ML-r2SCAN+rVV10 gives Ga₁₈.₆P₁₁.₂Si₇.₅O₄₆.₄N₁₆.₃ glass (remark: a learned potential made the glass) a dens. of 3.7 g/cm^3.
ML-r²SCAN predicts that non-crystalline Fe-Hf-Cr (15 at.% Hf and 8 at.% Cr, balance Fe) (remark: a learned potential made the glass) has a dens. of 9.2 g/cm^3.
ML-r2SCAN+rVV10 gives Si₃₀.₁Sr₁₂.₉O₂₄.₅N₃₂.₅ glass (remark: a learned potential made the glass) a dens. of 3.4 g/cm^3.
ML-r2SCAN+rVV10 gives Sb-Ge-Se glass (33 at.% Ge and 31 at.% Se, balance Sb) (remark: a learned potential made the glass) a dens. of 5.4 g/cm^3.
ML-r2SCAN+rVV10 gives Se-As-Ge glass (26 at.% As and 10 at.% Ge, balance Se) (remark: a learned potential made the glass) a dens. of 4.3 g/cm^3.
ML-r²SCAN gives amorphous Fe54Co15B31 (remark: a learned potential made the glass) a dens. of 7.3 g/cm^3.
ML-r2SCAN+rVV10 predicts that Sn-doped SiO₂ glass (20 cation % Sn) (remark: a learned potential made the glass) has a dens. of 3.0 g/cm^3.
ML-r²SCAN predicts that B-C glass (45 at.% C, balance B) (remark: a learned potential made the glass) has a dens. of 4.5 g/cm^3.
ML-r2SCAN+rVV10 predicts that Sr-S-Si-Sb glass (40 at.% S, 9 at.% Si and 7 at.% Sb, balance Sr) (remark: a learned potential made the glass) has a dens. of 4.0 g/cm^3.
ML-r2SCAN+rVV10 gives amorphous Mg73S27 oxide (remark: a learned potential made the glass) a dens. of 3.1 g/cm^3.
ML-r²SCAN predicts that non-crystalline Pd-B-Co (38 at.% B and 21 at.% Co, balance Pd) (remark: a learned potential made the glass) has a dens. of 8.7 g/cm^3.
ML-r2SCAN+rVV10 gives Te-Ag-Ge glass (26 at.% Ag and 12 at.% Ge, balance Te) (remark: a learned potential made the glass) a dens. of 6.6 g/cm^3.